Machine-learning estimates, not calculations

Crystal; Space group; Case; Theory; Result
hexagonal GeO2; -; Mn_i defect adjacent to substitutional S on the O site; ML-predicted HSE06; charge-conserving binding energy for S_O(0) + Mn_i(0) → S_O–Mn_i(0) 0.33 eV
β-Ga2O3; -; H_i-Mn_i pair; estimated HSE06; complex binding energy for total charge +2 -0.11 eV
InGaZnO4; P2/m; nearest-neighbor pair of Sn substituting for Zn and a F atom occupying an O site, an ordered alloy; surrogate HSE06; binding energy (attraction positive) for F_O(+1) + Sn_Zn(+1) + e⁻ → F_O–Sn_Zn(+1) 0.03 eV
zinc-blende ZnS; F-43m; Sn_Zn-O_i complex; ML-predicted HSE06; binding energy of the pair in charge state -2 0.52 eV
diamond; -; complex of a scandium atom occupying a carbon site and a chlorine interstitial; estimated HSE06; energy gain upon Sc_C(-1) + Cl_i(+1) → Sc_C–Cl_i(0) 2.75 eV
zinc-blende GaAs; F-43m; Ge_Ga-S_As complex; surrogate HSE06; binding energy (positive if they attract) (between neutral defects) 0.26 eV
2H-MoS2; -; B_Mo-H_i pair; surrogate HSE06; binding energy (positive if they attract) (B_Mo(-1) + H_i(+1) → B_Mo–H_i(0)) 1.41 eV
cuprite Cu2O; -; C at a Cu site next to a N_O substitution; ML-predicted HSE06; fixed-charge binding energy (q = +1) 1.27 eV
rhombohedral LaAlO3; -; one Mn atom in place of a host Al atom next to the La monovacancy; ML-estimated HSE06; energy released by the reaction Mn_Al(+2) + v_La(-2) → Mn_Al–v_La(0) 1.3 eV
bixbyite Sc2O3; -; Mo_Sc-H_i complex; surrogate HSE06; defect-pair binding energy for Mo_Sc(+1) + H_i(+1) → Mo_Sc–H_i(+2) -0.14 eV
wurtzite BeO; P63mc; single N atom replacing O adjacent to one Zn atom in place of a host Be atom; ML-predicted HSE06; binding energy (positive if they attract) (N_O(-1) + Zn_Be(0) → N_O–Zn_Be(-1)) 0.27 eV
m-ZrO2; -; interstitial F next to interstitial O; ML-predicted HSE06; complex binding energy with E_F at mid-gap 0.08 eV
SiGe, ordered as zinc blende (the real alloy is random); -; extra, interstitial F atom beside O at a Ge site; estimated HSE06; binding energy (positive if they attract) (O_Ge(0) + F_i(-1) → O_Ge–F_i(-1)) 1.46 eV
C-type Y2O3; -; Ca on Y's site next to Ti on Y's site; ML-estimated HSE06; equilibrium binding energy at the conduction band's bottom -0.14 eV
beta-Si3N4; -; Ag in place of one Si atom paired with Hf replacing a Si atom; surrogate HSE06; E_B (neutral) 0.36 eV
monoclinic HfO2; -; Cu_i-Li_i pair; surrogate HSE06; association energy for Cu_i(+3) + Li_i(+1) → Cu_i–Li_i(+4) -0.4 eV
cubic InP; F-43m; Na on In's site next to interstitial Ni; ML-HSE06; energy gain upon Na_In(-2) + Ni_i(+1) → Na_In–Ni_i(-1) 1.14 eV
4H-SiC; -; complex of Al replacing a Si atom and an Al_Si substitution; ML-estimated HSE06; pair binding energy (Al_Si(-1) + Al_Si(-1) → Al_Si–Al_Si(-2)) -0.52 eV
wurtzite GaN; -; C on the N sublattice and a single I atom replacing N on neighbouring sites; ML-HSE06; energy gain upon C_N(-1) + I_N(+2) → C_N–I_N(+1) 1.06 eV
Ge-I; -; Bi_Ge-Te_Ge pair; ML-HSE06; neutral complex dissociation energy 0.33 eV
α-Al2O3; -; nearest-neighbor pair of an Al vacancy and Li substituting for Al; ML-estimated HSE06; binding energy for E_F pinned at the conduction band's bottom -1.96 eV
rutile TiO2; P42/mnm; complex of Hf in place of one Ti atom and the Ti vacancy; ML-predicted HSE06; complex binding energy for total charge 0 -0.01 eV
α-quartz SiO2; -; nearest-neighbor pair of Zn substituting for Si and a Ca_Si substitution; surrogate HSE06; fixed-charge binding energy (q = 0) 2.95 eV
2H-WS2; -; C_W-Zn_W complex; ML-predicted HSE06; association energy for C_W(0) + Zn_W(0) → C_W–Zn_W(0) 0.8 eV